Machine-learning estimates, not calculations

[ML-predicted HSE06] molybdenite (MoS2) (No. 194), H_i–Si_S complex (remark: shallow levels aren't counted): transition level above valence band (0/-1) = 0.49 eV
[surrogate HSE06] m-HfO2, V_Hf–V_Hf complex (remark: shallow levels aren't counted): transition level above valence band (0/-2) = 1.73 eV
[ML-predicted HSE06] ordered Hf0.5Zr0.5O2 (No. 7), V_O–Ag_Zr complex, long-range-ordered alloy (remark: shallow levels aren't counted): transition level above valence band (+2/+1) = 0.49 eV
[ML-predicted HSE06] wurtzite GaN (P63mc), Cu on Ga's site next to P on Ga's site (remark: shallow levels aren't counted): transition level above valence band (+1/0) = 0.99 eV
[estimated HSE06] corundum (Al2O3), La_Al–Be_Al complex (remark: shallow levels aren't counted): transition level above valence band (0/-1) = 1.74 eV
[estimated HSE06] baddeleyite (ZrO2), Li_i–Mg_Zr complex (remark: shallow levels aren't counted): transition level above valence band (+1/-1) = 1.08 eV
[estimated HSE06] HfSiO4 (No. 141), Ti_Hf–Mo_Si complex (remark: shallow levels aren't counted): transition level above valence band (+1/0) = 3.43 eV
[ML-estimated HSE06] β-Ga2O3 (C2/m), C on O's site next to interstitial F (remark: shallow levels aren't counted): transition level above valence band (+1/0) = 2.76 eV